{"formula": "tetragonal Fe4Co8Be3B", "sg": "No. 123", "case": "(103) surface plane", "xc": "ML-r2SCAN meta-GGA", "WF [eV]": 4.6}
{"formula": "amorphous barium-tellurium-sulfur (27 at.% Ba, 15 at.% Te and 58 at.% S)", "xc": "ML-r2SCAN with HSE06's shift", "remark": "a learned potential made the glass; this method failed a lab check", "estimated Tauc band gap [eV]": 1.9}
{"formula": "Si0.53125Ge0.46875/GaP0.75Sb0.25 on Si0.25Ge0.75(001)", "xc": "ML-HSE06+SOC", "remark": "this method failed a lab check", "VBM of Si0.53125Ge0.46875 relative to GaP0.75Sb0.25 [eV]": 0.1}
{"formula": "tetragonal BeZnGe2As4", "sg": "No. 82", "case": "substitutional Na impurity at the Be site", "xc": "ML-HSE06 hybrid DFT", "remark": "further charges may be stable", "(0/−1) level relative to the valence band maximum [eV]": 0.0}
{"formula": "tetragonal ScCoPt2", "sg": "No. 123", "case": "(212) surface plane", "xc": "ML-r2SCAN meta-GGA", "WF [eV]": 4.2}
{"formula": "Hf7N", "sg": "R-3", "case": "(10-11) surface", "xc": "ML-r2SCAN meta-GGA", "surface energy [J/m²]": 2.1}
{"formula": "GaAs0.9375Sb0.0625/Si0.96875Ge0.03125 heterojunction, (001) orientation, at the in-plane lattice constant of Ge0.875Sn0.125", "xc": "ML-HSE06+SOC", "remark": "this method failed a lab check", "VBM of GaAs0.9375Sb0.0625 relative to Si0.96875Ge0.03125 [eV]": 0.1}
{"formula": "amorphous Si59Ca26B15 oxynitride with 23% N", "xc": "ML-r2SCAN+rVV10", "remark": "a learned potential made the glass", "Young's modulus E [GPa]": 82}
{"formula": "orthorhombic Rb2CuAlO4", "sg": "No. 31", "case": "(110) surface plane", "xc": "ML-r2SCAN meta-GGA", "ionization potential [eV]": 3.4}
{"formula": "Ta on 3C-SiC(001)", "xc": "ML-r2SCAN meta-GGA", "areal energy density of the interface [J/m²]": 1.5}
{"formula": "tetragonal Ba4Pt5", "sg": "No. 139", "case": "(001) surface plane", "xc": "an ML model of the study of adsorption in HSE06 (starting from r2SCAN's structures)", "E_ads of OH (HSE06) [eV]": -1.2}
{"formula": "trigonal Mg4MnS5", "sg": "No. 156", "xc": "ML-r2SCAN and HSE06", "static εr": 7}
{"formula": "rhombohedral LiHF2", "sg": "No. 166", "case": "(0001) surface plane", "xc": "ML-r2SCAN meta-GGA", "ionization potential [eV]": 9.0}
{"formula": "hexagonal MgTi2N3", "sg": "No. 193", "case": "(0001) surface plane", "xc": "ML-r2SCAN meta-GGA", "surface energy [J/m²]": 2.4}
{"formula": "cubic SnF3(100) with a tetragonal Nb5Se4(110) overlayer", "xc": "ML-r2SCAN+rVV10 with HSE06 band edges", "remark": "this method failed a lab check", "barrier height ΦBn [eV]": 0.7}
{"formula": "tetragonal SrLaNb2O8", "sg": "No. 82", "case": "neutral Nb vacancy, Nb-rich limit", "xc": "ML-r2SCAN meta-GGA", "formation energy [eV]": 12.3}
{"formula": "orthorhombic Zr4NiCu", "sg": "No. 65", "case": "neutral Cu vacancy, Cu-rich limit", "xc": "ML-r2SCAN meta-GGA", "formation energy [eV]": 1.1}
{"formula": "Ta5B6 on β-Ga2O3(-201)", "xc": "ML-r2SCAN with HSE06 band edges", "remark": "this method failed a lab check", "barrier height ΦBn [eV]": 0.0}
{"formula": "cubic SrCl2(111) grown on tetragonal Cu2CdSnTe4(101)", "xc": "ML-r2SCAN+rVV10 with HSE06 band edges", "VBM of SrCl2 relative to Cu2CdSnTe4 [eV]": -3.3}
{"formula": "monoclinic Sr2CuReN4", "sg": "No. 11", "xc": "ML-r2SCANh", "high-frequency relative permittivity": 5.5}
{"formula": "triclinic Zr15Cu15PdRu", "sg": "No. 1", "xc": "ML-r2SCAN meta-GGA", "unscreened plasma frequency [eV]": 2.0}
{"formula": "BaLa2ZnO5", "sg": "I4/mcm", "case": "Ba vacancy, in the growth that favours it most", "xc": "ML-r2SCAN with HSE06 band edges", "remark": "further charges may be stable", "formation energy with the Fermi level at midgap [eV]": 0.1}
{"formula": "rhombohedral Li3Cr2As2Se2S4", "sg": "No. 146", "xc": "ML-DFT (PBEsol)", "shear modulus [GPa]": 29}
{"formula": "monoclinic NaAlTeO5", "sg": "No. 9", "xc": "ML-r2SCAN meta-GGA", "ion-clamped dielectric constant (r²SCAN)": 3.2}
{"formula": "monolayer WSi2N4 on ZrSiTe", "xc": "ML-r2SCAN+rVV10 with HSE06 band edges", "remark": "this method failed a lab check", "barrier height ΦBn [eV]": 1.9}
{"formula": "Sr2OS", "sg": "P4/nmm", "case": "(102) surface", "xc": "ML-r2SCAN+rVV10", "surface energy [J/m²]": 0.7}
{"formula": "amorphous zirconium-germanium-arsenic-phosphorus (52 at.% Zr, 10 at.% Ge, 22 at.% As and 16 at.% P)", "xc": "ML-r2SCAN+rVV10", "remark": "a learned potential made the glass", "ρ [g/cm³]": 6.1}
{"formula": "orthorhombic Sr2NbN3", "sg": "No. 64", "xc": "ML-HSE06 hybrid DFT", "estimated energy gap [eV]": 3.0}
{"formula": "cubic Sr4MgSi3O12", "sg": "No. 229", "xc": "ML-r2SCAN meta-GGA", "estimated energy gap [eV]": 0.0}
{"formula": "hexagonal Ir5Si3", "sg": "No. 193", "case": "(0001) surface plane", "xc": "an ML model of the study of adsorption in HSE06+D4 (starting from r2SCAN's structures)", "adsorption energy of chlorine from HSE06 with the D4 dispersion correction [eV]": -1.3}
{"formula": "triclinic Li2PdP4O12", "sg": "No. 2", "xc": "ML-HSE06 hybrid DFT", "estimated energy gap [eV]": 4.0}
{"formula": "tetragonal Cd4BeS5", "sg": "No. 82", "case": "native Be interstitial", "xc": "ML-r2SCAN with HSE06 band edges", "remark": "further charges may be stable", "(+1/0) level relative to the valence band maximum [eV]": 2.5}